Surrogate-model predictions

1. P21/c Pd7Se2(10-1) on Cmcm YGe(001): estimated r2SCAN+rVV10 work per unit area to separate the interface into two free surfaces 3.13 J/m^2
2. Pmmn Ag3Sn(021)/Pmmn RuB2(100) stack: estimated r2SCAN+rVV10 work per unit area to separate the interface into two free surfaces 2.48 J/m^2
3. I-4 ZnIn2Se4(100)/P-4m2 InGaP2(001) [zincblende (100)] stack: estimated r2SCAN+rVV10 work per unit area to separate the interface into two free surfaces 0.98 J/m^2
4. Fd-3m LaRh2(111)/Fddd RuAl2(001) stack: estimated r2SCAN+rVV10 (remark: this method failed a lab check: work of separation) work per unit area to separate the interface into two free surfaces 2.71 J/m^2
5. Pnma TlF3(101)/I4/mcm Ba3SiO5(001) stack: estimated r2SCAN+rVV10 work per unit area to separate the interface into two free surfaces 1.83 J/m^2
6. P6/mmm ThIr5(0001)/P6_3/mmc Ta3AlC2(0001) stack: estimated r2SCAN+rVV10 work per unit area to separate the interface into two free surfaces 6.65 J/m^2
7. P6_3/mmc Zn(0001)/Pm-3m CsPbF3(100) stack: estimated r2SCAN+rVV10 (remark: this method failed a lab check: work of separation) work per unit area to separate the interface into two free surfaces 0.38 J/m^2
8. P-42_1c Pd4Se(001)/P2_1/m ZrTe3(001) stack: estimated r2SCAN+rVV10 work per unit area to separate the interface into two free surfaces 1.67 J/m^2